Machine-learning estimates, not calculations

Compound; Theory; Remark; Work of separation [J/m2]
Pm-3m SrTiO3(100) covered by I4/mmm K2MgH4(001); estimated r2SCAN+rVV10; -; 1.72
Fd-3m Mg2GeO4(110) covered by P4mm BaTiO3(110); estimated r2SCAN+rVV10; -; 2.9
Fm-3m LaMg3(100) on Cmcm ZrSi2(001); estimated r2SCAN+rVV10; -; 1.99
P-3m1 SnS2(0001) covered by P-3m1 Ag2F(01-11); estimated r2SCAN+rVV10; this method failed a lab check: work of separation; 0.75
P-62m CaP(10-10) covered by C2/m Hf2Te(001); estimated r2SCAN+rVV10; this method failed a lab check: work of separation; 1.65
P-4m2 InGaP2(100) [zincblende (110)] covered by Pm-3m BaSnO3(100); estimated r2SCAN+rVV10; -; 1.12
I41/a CaMoO4(112) covered by P63/mmc Zn(0001); estimated r2SCAN+rVV10; this method failed a lab check: work of separation; 0.46
R-3m RbLuSe2(0001) on Pnnm CaBr2(010); estimated r2SCAN+rVV10; -; 0.16
R-3m PtTe(0001) covered by Pm-3m MgPd(111); estimated r2SCAN+rVV10; -; 1.59
P-6m2 WC(10-10) covered by P-421c Pd4S(110); estimated r2SCAN+rVV10; -; 3.53
P-3m1 Sm2O2Se(01-11) covered by P4/nmm LaCuOS(001); estimated r2SCAN+rVV10; -; 1.06
Cmcm ZrSi2(010) covered by P63/mmc Lu(0001); estimated r2SCAN+rVV10; -; 3.82
I4/mmm Ba2ZrO4(110) covered by R-3m Cs2O(0001); estimated r2SCAN+rVV10; -; 0.28
interface between Be(0001) and zircon-type ZrSiO4(100); estimated r2SCAN+rVV10; this method failed a lab check: a work of adhesion's change between two substrates; 0.82
P63/mmc Ho(0001) covered by P4/mmm TaRu(101); estimated r2SCAN+rVV10; -; 3.56
I4/m Nb5Te4(110) covered by I41/amd Sn(100); estimated r2SCAN+rVV10; -; 0.69
R-3m RbDyS2(10-11) covered by P-3m1 BaMg2As2(0001); estimated r2SCAN+rVV10; -; 0.54
R-3m SrZrN2(10-14) covered by Fm-3m PtSn2(111); estimated r2SCAN+rVV10; this method failed a lab check: work of separation; 0.91
Pnnm Ti2Se(100) on Fm-3m Co(100); estimated r2SCAN+rVV10; -; 4.14
Fm-3m SrO(100) covered by Im-3m Cr(111); estimated r2SCAN+rVV10; this method failed a lab check: work of separation; 1.75
Cmce P(010) on P-4m2 InGaP2(112) [zincblende (110)]; estimated r2SCAN+rVV10; -; 0.27
Fm-3m TaN(100) covered by Pm-3m NbIr3(110); estimated r2SCAN+rVV10; -; 4.07
Fd-3m LuRh2(111) covered by P4/mmm FePt(101); estimated r2SCAN+rVV10; -; 3.97
I41md NbP(001) covered by I4/mcm W5Si3(100); estimated r2SCAN+rVV10; -; 4.05